Surrogate-model predictions

crystal; method; remark; work of separation [J/m²]
Li2O (111)/Cr2O3 (0001) interface; surrogate r2SCAN+rVV10; -; 1.8
TaB (010)/Cu15Si4 (110) interface; surrogate r2SCAN+rVV10; -; 4.5
TiTc (100)/Pa (101) interface; surrogate r2SCAN+rVV10; -; 6.2
Fm-3m PtIn2(111) on Fd-3m C(111); surrogate r2SCAN+rVV10; this method failed a lab check: work of separation; 2.4
Cmcm TaB(111) on P63/mmc PdTe(10-10); surrogate r2SCAN+rVV10; -; 2.1
Mo (100)/Ag3Sn (100) interface; surrogate r2SCAN+rVV10; -; 3
Im-3m W(110) on Fm-3m LuS(100); surrogate r2SCAN+rVV10; -; 2.3
Pm-3m RuAl(100) on R-3m PtCoO2(01-12); surrogate r2SCAN+rVV10; -; 3.3